Rough figures, taken from calculations and perturbed at random

monoclinic HfO2, V_Hf defect adjacent to one Ti atom in place of a host Hf atom
functional: approximate HSE06
remark: Ti_Hf–v_Hf(-4) may not be converged; some electrons of Ti_Hf–v_Hf(-5) may be the host's own; Ti_Hf–v_Hf(-5) may not be converged; Ti_Hf–v_Hf can rearrange into a lower defect
-4/-5 level relative to the VBM: 4.77 eV

wurtzite GaN (space group P63mc), Mn at a Ga site beside As in place of one N atom
functional: approximate HSE06
0/-1 thermodynamic level (from VBM): 2.82 eV